Predictions of a model fitted to DFT for materials that may not exist

ML-r²SCAN+rVV10 run on monoclinic Sr15CsSbP6 (space group #12) finished: plasmonic quality −ε1/ε2 at 633 nm = 0.00
ML-r²SCAN run on monoclinic Hf4Cu3Pt2 (space group #12) finished: formation energy with spin-orbit coupling = -0.57 eV/atom
ML-r²SCAN run on orthorhombic Cu4Re3Ge4 (space group #71) finished: Poisson ratio = 0.308
ML-r²SCAN+rVV10 with HSE06 band edges run on triclinic WPb2Mn2S6 (space group #2), point defect Mg(Mn), under the most favorable growth conditions for the defect (remark: further charges may be stable) finished: formation energy with Fermi level at valence band top (charge +1) = 0.48 eV
ML-r²SCAN+rVV10 and r²SCAN run on hexagonal Ge2TeS3 (space group #187) finished: largest thickness coupling k2 = 0.12 %
ML-r²SCAN run on triclinic SnTa2Sb6O16 (space group #2) finished: distance to the next conduction band = 0.18 eV
ML-r²SCAN+rVV10 run on monoclinic ZrPbTl3Se4I (space group #12) finished: Young's modulus = 42.0 GPa
ML-r²SCAN+U run on monoclinic Si4AgGe3AsO10 (space group #9) finished: birefringence at 589 nm = 0.096
ML-r²SCAN run on orthorhombic Ga5Nd3Si3B6 (space group #51) finished: Debye temperature of the mean phonon frequency = 619 K
ML-r²SCAN+rVV10 shifted to the HSE06 gap run on triclinic CNS3BrAsF6 (space group #2) finished: refractive index at 589 nm = 2.11
ML-r²SCAN+U shifted to the HSE06 gap run on Co2MnGe4O12 (space group I213) finished: refractive index at long wavelengths = 1.91
ML-r²SCAN run on tetragonal RhCoGa16Sc4 (space group #123) finished: Young's modulus = 127 GPa
ML-PBEsol+U run on CaY2RhO6 (space group P21/c) finished: electronic polarisability = 18.6 Å³ per formula unit
ML-r²SCAN run on rhombohedral Si4AgPd3Pt2Au12 (space group #160) finished: bulk over shear modulus = 5.36
ML-r²SCAN run on orthorhombic Zn3Ag2Pd5 (space group #69) finished: cohesive energy = 3.41 eV/atom
ML-r²SCAN+rVV10 run on tetragonal HgRb4I6 (space group #128) finished: mean phonon frequency = 65.0 cm-1